README: all listed values are machine-learned estimates of what the stated method would give and should not be cited as calculations or measurements. Some random noise has been added.

We report the ML-r2SCAN+rVV10 relaxed separation work (lower of the values for leaving the impurity on the film or on the substrate) for an interface holding 9.8 atoms/nm² of O between Mo(110) and Mo-ended CuAl2-type Mo2B(001) (remark: this method has passed no lab check, and failed one on pairs that react) as 3.2 J/m².
If ML-r2SCAN is used for a film of Ir(001) on Li2CO3(001) (zabuyelite structure) with B at 0.60 monolayer coverage at the interface (remark: not checked against measurements), the resulting relaxed work of adhesion is 0.6 J/m2.
The value we adopt for the ML-HSE06 defect binding energy (pair and separate parts all uncharged, positive means bound) of monolayer MoSe2 with the H adatom sitting right next to an extra Cu atom on the monolayer is 1.4 eV.
If you need the bulk-to-interface segregation energy for the Ru interstitial at the buried interface of ScNiSi-covered Si(111) (remark: an idealized interface), ML-r2SCAN gives -1.4 eV.
[ML-HSE06] The pair binding energy (energy of the isolated neutral defects minus that of the neutral pair) for an extra Cu atom between lattice sites directly beside one Ru atom in an interstitial position in SiGe (F-43m) is 0.7 eV.
The entry for a single B interstitial at the plane of contact between Sr and Si(111) (remark: an idealized interface) records the ML-r2SCAN dopant segregation energy (best interface site relative to the semiconductor interior, negative if the interface is preferred) as -3.8 eV.
With exchange and correlation described by ML-r2SCAN+rVV10, the film-substrate work of separation (including relaxation, with the impurity remaining on the surface where it is more stable) for the Al3Sc(111)/rutile-type IrO2(100) interface after the addition of 10.6 F atoms per square nanometre (remark: this method has passed no lab check, and failed one on pairs that react) is 5.1 J/m².
Our ML-HSE06 estimate of the binding energy (neutral pair relative to its separate neutral parts, positive if bound) for the 1NN complex of Au occupying one Ge site with the As_Si substitutional defect in SiGe is about 1.1 eV.
In the case of silicon with a single Pt atom replacing Si sitting right next to substitutional Ca, the defect binding energy (pair and separate parts all uncharged, positive means bound) from ML-HSE06 is 1.83 eV.
The value we adopt for the ML-HSE06 complex binding energy (sum of the two neutral formation energies minus that of the neutral pair) of Pt on the Si sublattice with a single Te atom replacing Si as its nearest neighbour in Si (Fd-3m) is about 2.3 eV.
The minimum segregation energy (interface minus semiconductor interior, at the most favourable site) obtained with ML-r2SCAN for the Cu/Si(111) interface with an extra Ni atom between lattice sites (remark: an idealized interface) is -1.24 eV.
If ML-HSE06 is used for a defect pair in Y2O3 with a single Ti atom replacing Y next to a single Si atom replacing O, the resulting pairing energy (isolated neutral defects minus neutral pair, positive if bound) is 3.6 eV.
